Machine-learning estimates, not calculations

* monoclinic HfO2, S_O-Y_Hf complex: ML-HSE06 binding energy at E_F = the conduction band's bottom 0.11 eV
* α-quartz SiO2, nearest-neighbour configuration of Zn on the Si sublattice and a single H interstitial: ML-predicted HSE06 energy gain upon Zn_Si(-1) + H_i(+1) → Zn_Si–H_i(0) 2.26 eV
* wurtzite GaN (space group P63mc), Br on N's site next to Sn on Ga's site: ML-predicted HSE06 (remark: shallow levels aren't counted) +3/+1 level, VBM-referenced 2.16 eV
* wurtzite AlN, nearest-neighbour pair of As substituting for Al and Mg substituting for Al: ML-predicted HSE06 binding energy (attraction positive) for As_Al(+2) + Mg_Al(-1) → As_Al–Mg_Al(+1) 1.16 eV